Surrogate-model predictions

{"formula": "CoAl(110) on HfSiO4(100) (zircon structure)", "xc": "ML-predicted r2SCAN+rVV10", "remark": "this method failed a lab check: a work of adhesion's change between two substrates", "work of interfacial separation per unit area [J m⁻²]": 0.92}
{"formula": "Sr₃BiN (110)/MgSc₂S₄ (110)", "xc": "ML-predicted r2SCAN+rVV10", "interface separation energy [J m⁻²]": 1.55}
{"formula": "Co₂FeAl (110)/Si (110)", "xc": "ML-predicted r2SCAN+rVV10", "remark": "this method failed a lab check: work of separation", "interface separation energy [J m⁻²]": 3.62}
{"formula": "MnPd (110)/AgAlSe₂ (110)", "xc": "ML-predicted r2SCAN+rVV10", "remark": "this method failed a lab check: work of separation", "interface separation energy [J m⁻²]": 1.5}
{"formula": "BeO (101̄0)/BaCO₃ (100)", "xc": "ML-predicted r2SCAN+rVV10", "interface separation energy [J m⁻²]": 1}
{"formula": "Sc₃InN (100)/ZnCl₂ (100)", "xc": "ML-predicted r2SCAN+rVV10", "remark": "this method failed a lab check: work of separation", "interface separation energy [J m⁻²]": 1.54}
{"formula": "Cmc21 Ca3Ti2O7(100) on I41/a CaWO4(001)", "xc": "ML-predicted r2SCAN+rVV10", "interface separation energy [J m⁻²]": 1.08}
{"formula": "BiS₂ (101̄)/Ba₂ZrO₄ (001)", "xc": "ML-predicted r2SCAN+rVV10", "interface separation energy [J m⁻²]": 0.86}